Rough figures, taken from calculations and perturbed at random

compound & case & functional & remark & result \\
\hline
α-Al2O3 & C_Al-Mg_Al pair & approximate HSE06 & - & position of the 0/-1 level above the VBM 5.09 eV \\
baddeleyite-type HfO2 & one Y atom in place of a host Hf atom paired with a single C atom replacing O at nearest-neighbour distance & approximate HSE06 & C_O–Y_Hf(+5) has rearranged away from the named sites; C_O–Y_Hf(+5) may not be converged & location of ε(+5/+3) above the valence band edge 2.23 eV \\